Surrogate-model predictions

formula, symmetry, system, functional, remark, result
α-Al2O3, -, nearest-neighbour configuration of an interstitial Cl atom and the Ga_Al substitutional defect, ML-estimated HSE06, shallow levels aren't counted, -1/-3 thermodynamic level (from VBM) 7.59 eV
InGaZnO4, P2/m, "Ca in place of one Zn atom paired with interstitial Ga, an ordered alloy", estimated HSE06, -, neutral binding energy 0.23 eV
wurtzite AlN, P63mc, complex of substitutional Ca on the Al site and substitutional I on the N site at nearest-neighbour separation, ML-estimated HSE06, -, binding energy with the Fermi level at mid-gap 1.43 eV
GeO2, -, "B atom at an interstitial site, q = +3, α-quartz", surrogate r2SCAN, -, long-range migration barrier 0.91 eV
zircon-type HfSiO4, -, Nb on Si's site next to P on Si's site, surrogate HSE06, shallow levels aren't counted, location of ε(+1/0) above the valence band edge 5.16 eV
m-HfO2, -, "complex of As replacing an O atom and an extra, interstitial O atom", surrogate HSE06, shallow levels aren't counted, ε(+1/-1) referenced to the valence band edge 3.23 eV
4H-SiC, -, substitutional Pd on the Si site and Ag on the C sublattice on neighbouring sites, surrogate HSE06, -, complex binding energy for total charge -1 1.8 eV
α-GaN, -, C occupying one N site with the Cl interstitial as its nearest neighbour, surrogate HSE06, -, binding energy of the pair in charge state +4 0.95 eV